About these data: all values are estimated by a machine-learned model of the named method and are neither calculated nor measured. Some random noise has been added.

For the nearest-neighbour configuration of one Hf atom in place of a host Ga atom and a single In vacancy in InGaAs2, we find the ML-estimated HSE06 neutral-state binding energy to be 0.8 eV.
System: the nearest-neighbour pair of F at an interstitial site and an empty O lattice site in quartz-type GeO2 (remark: all defects neutral); functional: ML-estimated HSE06; pairwise binding energy: 5.99 eV.
Property: binding energy (cost of moving the two defects far apart, all species neutral); system: the first-neighbour pair formed by interstitial O and the P_O substitutional defect in θ-Al2O3; ML-estimated HSE06 value: about 2.8 eV.
When interstitial Mo at the interface of SiGe(001) with an overlayer of V3Si (A15) (remark: an idealized interface) is treated with ML-estimated r2SCAN, the segregation energy is about -2.8 eV.
Here the neutral complex binding energy for an extra Cl atom on the monolayer in the first coordination shell of the Au adatom in monolayer MoSe2 is given by ML-estimated HSE06 as 2.8 eV.
For zinc-blende ZnS with the O interstitial sitting right next to Sb at a site normally held by Zn, we find the ML-estimated HSE06 binding energy (cost of moving the two defects far apart, all species neutral) to be 3.31 eV.
Question: For a layer of Pd(001) on a substrate of SrMoO3(110) (cubic perovskite structure) with 4.5e14 N atoms per square centimetre sandwiched between them (remark: this method has passed no lab check, and failed one on pairs that react), what is the relaxed separation energy per unit area in ML-estimated r2SCAN+rVV10? Answer: 1.6 J/m2.
The ML-estimated r2SCAN+rVV10 number for the interfacial work of separation (both surfaces relaxed, impurity retained by the one that binds it more strongly) of HfC(001) (rock salt structure) coated with In(101), with 5.1 atoms of S per square nanometre at the boundary (remark: this method has passed no lab check, and failed one on pairs that react) is 1.0 J/m².
If ML-estimated HSE06 is used for Si (Fd-3m) containing interstitial Al attached to the dopant-decorated vacancy BeV (remark: all defects neutral), the resulting interstitial-to-cluster binding energy is 5.3 eV.
The value we adopt for the ML-estimated r2SCAN+rVV10 work of adhesion (energy per area to part the interface into relaxed surfaces, leaving the impurity where the energy is lower) of the W(110)/Pd2Si(11-21) (Fe2P structure) boundary decorated with 9.4 atoms of C per square nanometre (remark: this method has passed no lab check, and failed one on pairs that react) is about 1.8 J/m².
